Properties predicted by machine learning for possibly hypothetical materials (not simulated directly).

non-crystalline 66HfO2·28ZrO2·6SiO2 by ML-DFT-r2SCAN (remark: a learned potential made the glass) => static dielectric constant 19.4
amorphous Zr83Ta17 oxide by ML-DFT-r2SCAN (remark: a learned potential made the glass) => static dielectric constant 23.6
non-crystalline 72.6PbO·27.4Lu2O3 by ML-DFT-r2SCAN (remark: a learned potential made the glass) => static dielectric constant 18.1
non-crystalline 33.3Al2O3·45.3HfO2·21.3SiO2 by ML-DFT-r2SCAN (remark: a learned potential made the glass) => static dielectric constant 10.9
amorphous N54Nb31Ti15 oxide by ML-DFT-r2SCAN (remark: a learned potential made the glass) => static dielectric constant 16.7
amorphous La49N22Si21Al8 oxide by ML-DFT-r2SCAN (remark: a learned potential made the glass) => static dielectric constant 16.4
non-crystalline 43.8La2O3·46.2TiO2·10Y2O3 by ML-DFT-r2SCAN (remark: a learned potential made the glass) => static dielectric constant 23.6
non-crystalline (HfO2)0.8(ZrO2)0.2 by ML-DFT-r2SCAN (remark: a learned potential made the glass) => static dielectric constant 20.3
amorphous Sc61S20Te19 by ML-DFT-r2SCAN (remark: a learned potential made the glass) => static dielectric constant 17.3
amorphous Zn52In25Ga23 oxide by ML-DFT-r2SCAN (remark: a learned potential made the glass) => static dielectric constant 13.4
non-crystalline 68ZrO2·17TiO2·15HfO2 by ML-DFT-r2SCAN (remark: a learned potential made the glass) => static dielectric constant 23.9
non-crystalline 28.8Al2O3·48.5GeO2·22.7La2O3 by ML-DFT-r2SCAN (remark: a learned potential made the glass) => static dielectric constant 13.0